Estimated by a model fitted to DFT

compound; functional; remark; work of separation (WoS) [J m-2]
orthorhombic Zr3AlN(001)/X1-La2SiO5(100) junction; ML-predicted r²SCAN+rVV10; this method failed a lab check: work of separation; 1.39
CsCl-type ThTe(110)/rhombohedral B13C2(01-15) junction; ML-predicted r²SCAN+rVV10; -; 3.05
trigonal PtS2(0001)/monoclinic V2O5(001) junction; ML-predicted r²SCAN+rVV10; -; 0.26
F-43m NdPdBi(110) on F-43m ZnSe(110); ML-predicted r²SCAN+rVV10; -; 0.91